Surrogate-model predictions

3C-SiC (F-43m), Sn on C's site next to interstitial H | surrogate HSE06 hybrid DFT (remark: shallow levels aren't counted) | charge-state transition level (+/-) under the CBM 0.3 eV
rutile TiO2 (P42/mnm), Sr on Ti's site next to Ta on Ti's site | ML-estimated HSE06 hybrid DFT (remark: shallow levels aren't counted) | charge-state transition level (+/-) under the CBM 2.72 eV
cubic yttrium(III) oxide, complex formed by N at the O position and Ni in an interstitial position (N_O–Ni_i) | ML-estimated HSE06 hybrid DFT (remark: shallow levels aren't counted) | charge-state transition level (6+/5+) under the CBM 5.17 eV
cubic diamond (carbon), complex formed by substitutional B and H in an interstitial position (B_C–H_i) | ML-estimated HSE06 hybrid DFT (remark: shallow levels aren't counted) | charge-state transition level (0/-) under the CBM 1.48 eV
A-type lanthanum(III) oxide, complex formed by Br at the O position and a La interstitial (Br_O–La_i) | estimated HSE06 hybrid DFT (remark: shallow levels aren't counted) | charge-state transition level (0/2-) under the CBM 0.29 eV
monoclinic hafnium dioxide, complex formed by C at the Hf position and Ca at the Hf position (C_Hf–Ca_Hf) | surrogate HSE06 hybrid DFT (remark: shallow levels aren't counted) | donor ionization energy (+/0) 5.05 eV
alpha-quartz SiO2 (P3221), F on O's site next to Te on O's site | ML-HSE06 hybrid DFT (remark: shallow levels aren't counted) | charge-state transition level (+/-) under the CBM 2.8 eV
cubic indium(III) phosphide (F-43m, no. 216), complex formed by C at the P position and Li at the In position (C_P–Li_In) | ML-estimated HSE06 hybrid DFT (remark: shallow levels aren't counted) | charge-state transition level (2-/3-) under the CBM 0.22 eV
sinoite (disilicon dinitride oxide), complex formed by C at the N position and Mg at the Si position (C_N–Mg_Si) | ML-predicted HSE06 hybrid DFT (remark: shallow levels aren't counted) | charge-state transition level (2+/+) under the CBM 5.68 eV
zinc-blende GaAs (F-43m), Mg on Ga's site next to interstitial F | estimated HSE06 hybrid DFT (remark: shallow levels aren't counted) | charge-state transition level (0/2-) under the CBM 0.78 eV
wurtzite beryllia (P6_3mc, no. 186), complex formed by B at the Be position and N at the O position (B_Be–N_O) | ML-estimated HSE06 hybrid DFT (remark: shallow levels aren't counted) | charge-state transition level (2-/4-) under the CBM 0.66 eV
diamond cubic Si (Fd-3m), Cl on Si's site next to interstitial Fe | ML-HSE06 hybrid DFT (remark: shallow levels aren't counted) | donor ionization energy (+/0) 0.3 eV
zircon-type hafnium orthosilicate, complex formed by Al at the Hf position and In at the Si position (Al_Hf–In_Si) | estimated HSE06 hybrid DFT (remark: shallow levels aren't counted) | charge-state transition level (0/-) under the CBM 6.07 eV
β-Si3N4 (P63/m), Be on Si's site next to Ge on Si's site | ML-HSE06 hybrid DFT (remark: shallow levels aren't counted) | charge-state transition level (2-/4-) under the CBM 0.29 eV
monoclinic ZrO2 (P21/c), F on O's site next to interstitial Cu | estimated HSE06 hybrid DFT (remark: shallow levels aren't counted) | charge-state transition level (-/2-) under the CBM 0.04 eV
θ-aluminium oxide (C2/m, no. 12), complex formed by F at the O position and Zr at the Al position (F_O–Zr_Al) | ML-estimated HSE06 hybrid DFT (remark: shallow levels aren't counted) | charge-state transition level (0/-) under the CBM 0.68 eV
cuprite (dicopper oxide), complex formed by Sr at the Cu position and Sr at the Cu position (Sr_Cu–Sr_Cu) | ML-HSE06 hybrid DFT (remark: shallow levels aren't counted) | charge-state transition level (2+/0) under the CBM 0.71 eV
ordered Hf0.5Zr0.5O2 (Pc, no. 7), complex formed by La at the Hf position and Li at the Zr position (La_Hf–Li_Zr), an ordered alloy | surrogate HSE06 hybrid DFT (remark: shallow levels aren't counted) | charge-state transition level (2-/4-) under the CBM 3.53 eV